Estimates, from a fitted model

Table. ML-estimated highest zone-centre phonon frequency [THz].
P21/c Li3DyN6O18 = 47.0
SmAl3Pr4O12 (R32, #155) = 22.4
C6Cl3Se2 = 48.8
TiSiS4 = 17.6
Rb4FePt2Br3Cl8 = 9.90
Cl2La5Sn7 = 5.86
HoAgC2 = 41.8
Co2PdC2 = 26.0